Surrogate-model predictions

ZnO, Ru_i migration, 2+ charge state | ML-predicted DFT (r2SCAN) | migration barrier: 1.43 eV
GaN, Bi_i migration, 1+ charge state | ML-DFT (r2SCAN) | migration barrier: 1.42 eV
rhombohedral LiTaO3, Pd_i migration, 1+ charge state | surrogate hybrid DFT (HSE06) | migration barrier: 1.31 eV
GaSb, vacancy-assisted diffusion of substitutional P on Ga sites, 2- charge state | estimated DFT (r2SCAN) | migration barrier: 1.99 eV